largely disordered AlPt gate on amorphous HfSiO₄ by ML-DFT (r2SCAN) (remark: a learned potential made the glass; this method failed a lab check) → WF_eff 4.32 eV
monolayer WSi2N4 on Mo(110) by ML-r2SCAN+rVV10 with HSE06 band edges (remark: this method failed a lab check) → electron injection barrier 0.34 eV
Ag4 As1 Bi3 S8 (C2/c), interstitial As (Asᵢ) diffusion, ion charge: 1, path: the easiest by ML-r2SCAN+rVV10 on a learned potential's paths → barrier height for migration 0.64 eV
Mg-Ti-N glass (21 at.% Ti and 6 at.% N, balance Mg, mass density 2.525 g cm⁻³) by ML-r2SCAN+rVV10 (remark: a learned potential made the glass) → Young's modulus E 69 GPa
IrMo gate on amorphous HfO₂, with 4.5 interfacial O atoms per nm² by ML-DFT (r2SCAN) (remark: a learned potential made the glass; this method failed a lab check) → WF_eff 4.75 eV
Mg2AsN (Cmcm), neutral N vacancy, N-rich by ML-DFT (r2SCAN) → E_f 2.10 eV
bismuth sulfide (Bi₂S₃) (P1̄) by ML-hybrid DFT (HSE06) → high-frequency relative permittivity 8.8
intermetallic NiRu₄Ir₄ (I4/mmm) by ML-DFT (r2SCAN) → free-carrier plasma frequency 5.28 eV